These calculated values have been blurred a little, so none is exact

{"formula": "monoclinic hafnium oxide", "sg": "P2_1/c", "case": "C(O)-Si(Hf) complex", "xc": "approximate HSE06", "(2+/2−) thermodynamic transition level above the valence band edge [eV]": 3.23}
{"formula": "monoclinic ordered Hf0.5Zr0.5O2", "sg": "Pc", "case": "Ga(Hf)-Mg(Hf) complex, ordered mixed crystal", "xc": "approximate HSE06", "remark": "the host may rearrange around Ga_Hf–Mg_Hf(-1)", "(1−/3−) thermodynamic transition level above the valence band edge [eV]": 1.32}
{"formula": "HfSiO4", "sg": "I41/amd", "case": "Al on Si's site next to Si on Hf's site", "xc": "approximate HSE06", "remark": "Al_Si–Si_Hf can rearrange into a lower defect", "(1−/2−) thermodynamic transition level above the valence band edge [eV]": 5.37}
{"formula": "cubic scandium oxide", "sg": "Ia-3", "case": "Al(Sc)-Al(Sc) complex", "xc": "approximate HSE06", "(1+/0) thermodynamic transition level above the valence band edge [eV]": 0.52}
{"formula": "θ-alumina", "sg": "C2/m", "case": "Mg(Al)-Si(Al) complex", "xc": "approximate HSE06", "(1+/0) thermodynamic transition level above the valence band edge [eV]": 0.45}
{"formula": "gallium arsenide (GaAs)", "case": "C(As)-Ga(As) complex", "xc": "approximate HSE06", "(0/1−) thermodynamic transition level above the valence band edge [eV]": -0.12}
{"formula": "aluminum nitride (AlN)", "case": "S(N)-Vac(Al) complex", "xc": "approximate HSE06", "remark": "S_N–v_Al can rearrange into a lower defect", "(1−/2−) thermodynamic transition level above the valence band edge [eV]": 2.27}
{"formula": "hexagonal boron nitride", "case": "C(N)-Mg(B) complex", "xc": "approximate HSE06", "remark": "C_N–Mg_B(-1) has rearranged away from the named sites; C_N–Mg_B(-2) has rearranged away from the named sites", "(1−/2−) thermodynamic transition level above the valence band edge [eV]": 3}
{"formula": "cubic BAs", "sg": "F-43m", "case": "Be on B's site next to Be on B's site", "xc": "approximate HSE06", "(0/1−) thermodynamic transition level above the valence band edge [eV]": 0.04}